ZnCoSe2 (I-42d) by ML-DD-r2SCANH with spin-orbit coupling -> predicted band gap 2.50 eV
La2AlSn2S7 (Fddd) by ML-r2SCAN meta-GGA -> shear modulus 21.4 GPa
Gd2Ti4O11 (Fdd2), (010) surface, from the bulk band edges by ML-HSE06 hybrid DFT -> ionization energy 8.07 eV
Al(OH)Cl2 (I41/amd, No. 141) by ML-HSE06 hybrid DFT -> predicted band gap 6.54 eV